Estimates for ideal, clean interfaces

cubic cesium hexafluorogermanate (110)/cubic lithium telluride (110) junction
functional: ML-r2SCAN+rVV10
interfacial work of separation: 0.44 J/m²

tetragonal zirconium dihydride (101)/orthorhombic Nb2B3(010) junction
functional: ML-r2SCAN+rVV10
interfacial work of separation: 3.45 J/m²

cubic carbon(110)/orthorhombic AlGaN2(100) [wurtzite (11-20)] junction
functional: ML-r2SCAN+rVV10
interfacial work of separation: 2.49 J/m²

tetragonal Hf3Si2(100)/orthorhombic hafnium monosilicide (210) junction
functional: ML-r2SCAN+rVV10
interfacial work of separation: 3.1 J/m²

fluorite-type praseodymium dihydride (110)/trigonal magnesium bromide (0001) junction
functional: ML-r2SCAN+rVV10
remark: this method failed a lab check: work of separation
interfacial work of separation: 0.32 J/m²

tetragonal Ba2Nb5O9(001)/tetragonal AlInAs2(001) [zincblende (100)] junction
functional: ML-r2SCAN+rVV10
remark: this method failed a lab check: work of separation
interfacial work of separation: 1.19 J/m²

cobalt(0001) coating on Ti-terminated 211 MAX-structured titanium tin carbide (0001)
functional: ML-r2SCAN+rVV10
remark: this method has passed no lab check, and failed one on pairs that react
interfacial work of separation: 4.88 J/m²

Cmcm Hf3AlN(010) on Fd-3m PrPt2(110)
functional: ML-r2SCAN+rVV10
interfacial work of separation: 4.23 J/m²

cubic HfRu(111)/orthorhombic dinickel germanide (101) junction
functional: ML-r2SCAN+rVV10
interfacial work of separation: 4.04 J/m²

hexagonal technetium(0001)/tetragonal molybdenum disilicide (001) junction
functional: ML-r2SCAN+rVV10
interfacial work of separation: 4.4 J/m²

cubic yttrium nitride (100)/chalcopyrite silver gallium telluride (110) junction
functional: ML-r2SCAN+rVV10
interfacial work of separation: 0.63 J/m²

cubic LuPd(100)/1T-PtTe2(0001) junction
functional: ML-r2SCAN+rVV10
interfacial work of separation: 2.23 J/m²

orthorhombic FeAl6(001)/cubic sodium bromide (110) junction
functional: ML-r2SCAN+rVV10
remark: this method failed a lab check: work of separation
interfacial work of separation: 0.41 J/m²

B20 PdGa(100)/ferroelectric orthorhombic hafnium oxide (100) junction
functional: ML-r2SCAN+rVV10
remark: this method failed a lab check: work of separation
interfacial work of separation: 1.19 J/m²

α-V3S(110)/hexagonal Ta4AlC3(0001) junction
functional: ML-r2SCAN+rVV10
interfacial work of separation: 3.63 J/m²

orthorhombic dimolybdenum carbide (010)/half-Heusler LiAlSi(110) junction
functional: ML-r2SCAN+rVV10
remark: this method failed a lab check: work of separation
interfacial work of separation: 2.8 J/m²

tetragonal tantalum dioxide (101)/orthorhombic platinum monogermanide (001) junction
functional: ML-r2SCAN+rVV10
interfacial work of separation: 1.54 J/m²

Nb(110) on MoC(10−11) (tungsten carbide structure)
functional: ML-r2SCAN+rVV10
remark: this method has passed no lab check, and failed one on pairs that react
interfacial work of separation: 4.73 J/m²

Fd-3m LiZn(110) on I4/mcm Mo5Si3(101)
functional: ML-r2SCAN+rVV10
interfacial work of separation: 2.73 J/m²

P-6m2 WC(10-10) on Fm-3m PaAs(100)
functional: ML-r2SCAN+rVV10
interfacial work of separation: 2.95 J/m²

α-Pt2Si(112)/cubic scandium arsenide (100) junction
functional: ML-r2SCAN+rVV10
interfacial work of separation: 1.73 J/m²

Pm-3m NdB6(111) on Immm Li2PdO2(011)
functional: ML-r2SCAN+rVV10
remark: this method failed a lab check: work of separation
interfacial work of separation: 1.08 J/m²

monoclinic hafnium tritelluride (001)/rhombohedral Pt3Te4(0001) junction
functional: ML-r2SCAN+rVV10
interfacial work of separation: 0.36 J/m²

tetragonal thorium oxytelluride (001)/pyrite-type ruthenium diselenide (100) junction
functional: ML-r2SCAN+rVV10
interfacial work of separation: 1.13 J/m²